{"formula": "Ca₂MgTeO₆", "sg": "#14", "case": "point defect Vac_Mg, in the growth that favours it most", "xc": "ML-r2SCAN with HSE06 band edges", "remark": "further charges may be stable", "defect formation energy with EF halfway between the VBM and CBM [eV]": 1.89}
{"formula": "Ba3MgNb2O9", "sg": "P-3m1", "case": "Te on O's site, in the growth that favours it most", "xc": "ML-r2SCAN with HSE06 band edges", "remark": "further charges may be stable", "defect formation energy with EF halfway between the VBM and CBM [eV]": 3.42}
{"formula": "Cs₆BaLi₁₂WO₁₃", "sg": "#125", "case": "point defect Cl_O, in the growth that favours it most", "xc": "ML-r2SCAN with HSE06 band edges", "remark": "further charges may be stable", "defect formation energy with EF halfway between the VBM and CBM [eV]": 1.31}
{"formula": "Rb₂AgNbSe₄", "sg": "#70", "case": "point defect F_Se, in the growth that favours it most", "xc": "ML-r2SCAN+rVV10 with HSE06 band edges", "remark": "further charges may be stable", "defect formation energy with EF halfway between the VBM and CBM [eV]": 1.77}